Estimates, from a fitted model

compound | ML-estimated highest optical phonon frequency [cm⁻¹]
NdB₂: 641
Si₆Cl₄O₂: 841
LiCo₂Ag: 363
TaSbSe₄: 268
IF₃: 601
Li₃TaO₈: 884
Tb₂Tl₂Pb₃Se₇: 158
Cs₂LiCaC₆N₆: 2059
Cs₃WO₈: 916
HoSbO₄: 769
K₃LiCr₂O₈: 965